ML estimates for known or invented materials (not simulated directly):

When Ba2Ge5N8 (Pmn21) is calculated with ML-r²SCAN, the electronic permittivity by r2SCAN is 5.1. We ran ML-r²SCAN on hexagonal Li3BiBr6 (P-62m) and found that its electronic permittivity by r2SCAN is 4.1. When monoclinic CuInAl4O8 (C2) is calculated with ML-r²SCAN, the electronic permittivity is 3.6. We ran ML-HSE on orthorhombic Fe2Ge3O8 (Cmc2_1) and found that its electronic permittivity is 3.8.